ML-r2SCAN+rVV10 predicts that Tl4PaS4 in C2/m has a mean electron effective mass of 1.1 electron masses. ML-r2SCAN with HSE06 band edges gives antisite cobalt on the yttrium sublattice in orthorhombic perovskite YCoO3 (remark: further charges may be stable) a transition level above valence band (0/-1) of 2.0 eV. ML-r2SCAN meta-GGA gives monoclinic Rb2PtTeO5 in P21/m, #11 (remark: without LO-TO splitting) a highest zone-center phonon frequency of 728 cm⁻¹. ML-HSE06 with spin–orbit coupling predicts that the Si1−xSnx (x = 0.03125)/Si1−xGex (x = 0.0625) heterojunction on a (001) GaAs substrate (remark: this method failed a lab check) has an electron barrier from the first layer into the second of 0.0 eV. ML-r2SCAN meta-GGA predicts that triclinic IrP2O7 (011) in P-1, #2 has an ionization potential of 7.6 eV. ML-r2SCAN meta-GGA gives tetragonal MgWAg2 in P4/nmm, #129 a mean linear thermal expansion at 300 K of 15 ppm/K. ML-r2SCAN meta-GGA predicts that tetragonal FeRh4Ge2 in I41/amd, #141 has a plasma frequency of 3.5 eV. ML-r2SCAN meta-GGA predicts that YSe in contact with AlGaAs2(110) has an interface energy of 0.1 J/m². ML-HSE06 hybrid DFT predicts that K2HgO2 in I4/mmm has an electronic permittivity of 2.9. ML-r2SCAN meta-GGA gives orthorhombic BaBeH4 in Cmcm, #63 a mean electron effective mass of 0.7 electron masses. ML-HSEsol gives orthorhombic Si6AsH3 in Cmc21, #36 an electronic permittivity of 7.9. ML-r2SCAN+rVV10 gives Fm-3m PbSe(100) on Pnma SrZnO2(001) (remark: this method failed a lab check) a work of separation of 0.8 J/m².